Estimated by a model fitted to DFT

When a Zn (0001) coating on ScN (001) is calculated with surrogate r²SCAN+rVV10 (remark: this method failed its lab check), the work of separation is 1.1 J/m².
When a film of cubic ScSb (100) on cubic Mo3Ge (110) is calculated with surrogate r²SCAN+rVV10, the work of separation is 2.52 J/m².
We ran surrogate r²SCAN+rVV10 on a film of tetragonal CoPt (001) on orthorhombic PdGe (011) and found that its work of separation is 2.97 J/m².
When P21/c Sr2B2O5(001) on Pnma YCrO3(100) is calculated with surrogate r²SCAN+rVV10, the work of separation is 1.49 J/m².